AgGaSeTe in I2₁2₁2₁ was studied in ML-DFT (r2SCAN), where its electronic permittivity by r2SCAN equals 9.
monolayer MoS2 on Ta(100) was studied in ML-r2SCAN+rVV10 with HSE06 band edges (remark: this method failed a lab check), where its electron barrier equals 0.9 eV.
BiPdTe in P6₃/mmc was studied in ML-DFT (r2SCAN), where its resistivity at 300 K equals 40 μΩ cm.
Within ML-r2SCAN+rVV10 with HSE06 band edges, the monoclinic MgWO₄ (010)/trigonal SrMg₂Sb₂ (0001) interface is found to have a valence offset (film less substrate) of -4.4 eV.
GeNi₆Zr₃ in Cmmm was studied in ML-DFT (r2SCAN), where its shear modulus equals 66 GPa.
melt-quenched amorphous phosphorus tin hafnium oxide (P₀.₅₂Sn₀.₃₅Hf₀.₁₃O₂.₂₆) was studied in ML-r2SCAN+rVV10 (remark: a learned potential made the glass), where its Young's modulus equals 72 GPa.
The (109) surface of TmFe2C2 in I4/mmm was studied in ML-DFT (r2SCAN), where its adsorption energy of F by r2SCAN equals -2.4 eV.
ordered Si₀.₅Ge₀.₅S₂ in I4̄2d was studied in ML-HSE06, on the structure from r2SCAN+rVV10, where its electronic permittivity in HSE06 equals 4.9.
Within ML-hybrid DFT (HSE06), Al₂GaScSe₆ in P2₁/m is found to have an electronic permittivity of 5.8.
Within ML-DFT (r2SCAN), As₃Se₅Y₈ in R3̄m is found to have a shear modulus of 50 GPa.
Within ML-DFT (r2SCAN), La2IrCuP4 in Amm2 is found to have a plasma frequency of 3.6 eV.
FeRhSb₂ in I4̄m2 was studied in ML-DFT (r2SCAN), where its estimated band gap equals 0.0 eV.
Within ML-HSE06 + SOC, Al₀.₅Ga₀.₅As₀.₁₂₅Sb₀.₈₇₅/In₀.₆₈₇₅Al₀.₂₅Ga₀.₀₆₂₅As₀.₆₈₇₅Sb₀.₃₁₂₅, pseudomorphic on In₀.₈₁₂₅Ga₀.₁₈₇₅As(001) (remark: this method failed a lab check) is found to have an electron barrier from the first layer into the second of -0.8 eV.
melt-quenched amorphous Se-S-Ge (21 at.% S and 16 at.% Ge, balance Se) was studied in ML-r2SCAN+rVV10 (remark: a learned potential made the glass), where its Young's modulus equals 12 GPa.
InAs/Cd₀.₆₈₇₅Mg₀.₃₁₂₅S₀.₇₅Te₀.₂₅, pseudomorphic on InP(001) was studied in ML-HSE06 + SOC (remark: this method failed a lab check), where its electron barrier from the first layer into the second equals 0.6 eV.
the (101̄) Ir₇NiSi₈ surface in Pm was studied in ML-DFT (r2SCAN), where its work function equals 4.8 eV.
O₈Re₃Sr₂ in R3̄m was studied in ML-DFT (r2SCAN), where its static dielectric constant equals 11.
Within ML-DFT (r2SCAN), a crystalline Hf₃ZrC₄ electrode on a-SiO₂ (remark: a learned potential made the glass) is found to have a unrelaxed work of separation of 1.0 J/m².
A neutral N vacancy in LaTa3N6 in P21/m (N-rich) was studied in ML-DFT (r2SCAN), where its formation energy equals 0.4 eV.
NbPS6 in I41/acd was studied in ML-r2SCAN+rVV10 (remark: without LO-TO splitting), where its highest zone-center phonon equals 629 cm-1.
a stack with a mixed oxide of silver (75%) and strontium (25%) between amorphous SiO₂ and amorphous HfO₂ was studied in ML-DFT (r2SCAN) (remark: a learned potential made the glass; this method failed a lab check; the HfO2 is largely crystalline), where its threshold shift equals -1.06 V.
Within ML-r2SCAN+rVV10, orthorhombic Sr₂In₂O₅ (100) with a cubic K₂SiF₆ (110) overlayer (remark: this method failed a lab check) is found to have a work of separation of 0.6 J/m².
A F-on-S substitution (FS) in Ca₃S₂Se in P3̄m1 was studied in ML-r2SCAN with HSE06 band edges (remark: further charges may be stable), where its transition level above valence band (+1/0) equals 3.0 eV.
the (311) HfKO₆SrW surface in F4̄3m was studied in ML-r2SCAN+rVV10, where its surface energy equals 1.6 J/m2.